Estimates, from a fitted model

# ML-estimated electrical resistivity [μΩ cm]
Tb₂Ni₉B₆ (terbium nickel boride) = 40.9
NdAl₁.₄₈Si₀.₅₂ (neodymium aluminum silicide) = 60
intermetallic Ca₃Tl₄Rh₁₂W = 68
intermetallic Y₃Cu = 133
NdIr₄Sb₁₂ (neodymium iridium antimonide) = 240
Co7Nb6 = 68
cubic Nb₈C₇ (niobium carbide) (P4₃32) = 65
LaCo₂Se₂ (lanthanum cobalt selenide) = 206
TlNi₂P₂ (thallium nickel phosphide) = 52
MoCu₀.₀₄₀₃C₀.₉₆₆₇ (molybdenum copper carbide) = 37.1
intermetallic SmMgNi₃ = 40.4
intermetallic LaYbPd₃ = 44.0
Rh₄P (rhodium phosphide) = 50
intermetallic SrNiSn₄ = 44.5
intermetallic LiNi₂ = 16.2
intermetallic SnIr₂ = 116